ML estimates for materials that may not exist (not simulated directly)

TaV6Ge (space group I4/mmm) by ML-r2SCAN meta-GGA → transverse sound speed 2.85 km/s
Pb2Si2O7 (space group C2), substitutional N impurity at the O site, in the growth limit that most favours this defect by ML-r²SCAN with HSE06 band edges (remark: further charges may be stable) → formation energy with Fermi level at valence band top (charge +1) 2.99 eV
Mg2CeS2O2 (space group P1) by ML-r²SCAN with spin–orbit coupling → conduction spin splitting coefficient α 0.1090 eV Å
NiS (space group P63/mmc) by ML-r²SCAN shifted to the HSE06 gap → refractive index at 589 nm (across c) 4.11
Cu2PtPd9 (space group P4/mmm) by ML-r2SCAN meta-GGA → Curie Weiss temperature 184 K
Ru2Pd2BiScY3 (space group P4/mmm) by ML-r2SCAN meta-GGA → absorption of a small sphere in water (700 to 1350 nm) 5.86 μm²/μm³
Ge3O3N2 (space group Cm) by ML-r2SCAN meta-GGA → largest harvesting figure 1.95 GPa
PtCaMo (space group I4mm) by ML-r2SCAN meta-GGA → sunlight absorbed by an opaque piece 42.4 %
Mg5HfN4 (space group C2/m) by ML-r2SCAN meta-GGA → volume 13.1 Å³/atom
BaAu3Pt2 (space group P6/mmm) by ML-r2SCAN meta-GGA → sunlight absorbed by an opaque piece 43.5 %
GaAuCa2 (space group P4/mmm) by ML-r2SCAN meta-GGA → interband ε2 (0.75 eV) 33.8
Y5SrAs6 (space group C2/m) by ML-r²SCAN+rVV10 → cohesive energy with spin-orbit coupling 5.18 eV/atom
Ge6Zn2Sn (space group R-3m) by ML-r2SCAN meta-GGA → predicted band gap with spin-orbit coupling 0.00 eV
Ga4As2O9 (space group Pbam) by ML-r2SCAN meta-GGA → distance to the next conduction band 0.36 eV
Ag(001) on ZrSi2(001) (C49 structure) by ML-r²SCAN+rVV10 (remark: this method failed a lab check) → work of adhesion (at most twice the metal's surface energy) 2.05 J/m²
Al5Fe7Y (space group Imm2), neutral Al vacancy by ML-r2SCAN meta-GGA → change of the net moment by a vacancy 0.863 μB
Tl2Te (space group C2) by ML-optB86b-vdW → predicted least direct gap 0.57 eV
CrLiBr4 (space group P2/m) by ML-r²SCAN+rVV10 shifted to the HSE06 gap → birefringence at 589 nm 0.189
K6Te2Se (space group Immm) by ML-r²SCAN+rVV10 shifted to the HSE06 gap → refractive index at long wavelengths 1.85
Ag3Mg4 (space group I4/mmm) by ML-r2SCAN meta-GGA → unscreened plasma energy of free electrons 7.50 eV
orthorhombic SrSi6N8 (110) on top of hexagonal MoSe2 (0001) by ML-r²SCAN+rVV10 → shortest distance across 2.90 Å
Sr2V2O7 (space group P-1) by ML-r2SCAN meta-GGA → refractive index 1.86
AlPtGe (space group Pnma) by ML-r2SCAN meta-GGA → vibrational free energy (100 K) 28.2 meV/atom
Cs4AlFe3Sb4 (space group P1) by ML-r²SCAN+rVV10 → hole density of states mass 5.4 m_e